non-crystalline (SnO₂)₀.₃₉₃(ZnO)₀.₂₈₁(In₂O₃)₀.₁₂₄(MgO)₀.₂₀₂ by ML-DFT (r2SCAN) (remark: a learned potential made the glass) -> static dielectric constant 14
non-crystalline ZrO₁.₄₃N₀.₃₈ by ML-DFT (r2SCAN) (remark: a learned potential made the glass) -> static dielectric constant 27
non-crystalline (La₂O₃)₀.₃₆₅(Al₂O₃)₀.₂₂₂(SiO₂)₀.₄₁₃ by ML-DFT (r2SCAN) (remark: a learned potential made the glass) -> static dielectric constant 15
non-crystalline Sb₄Te₁₂Se₈₄ (at.%) by ML-DFT (r2SCAN) (remark: a learned potential made the glass) -> static dielectric constant 13
non-crystalline Nb₅₂B₆N₇H₃₅ (at.%, density 2.081 g/cm³) by ML-DFT (r2SCAN) (remark: a learned potential made the glass) -> static dielectric constant 16
non-crystalline (SiO₂)₀.₈₃₇(Al₂O₃)₀.₁₆₃ by ML-DFT (r2SCAN) (remark: a learned potential made the glass) -> static dielectric constant 4.5
non-crystalline Al₀.₇₃Si₀.₁₉Ba₀.₀₈O₀.₄₆₅N₀.₇₂₇ by ML-DFT (r2SCAN) (remark: a learned potential made the glass) -> static dielectric constant 10
non-crystalline Si₀.₈₄Hf₀.₁₆O₁.₁₅N₀.₅₆₇ by ML-DFT (r2SCAN) (remark: a learned potential made the glass) -> static dielectric constant 7.0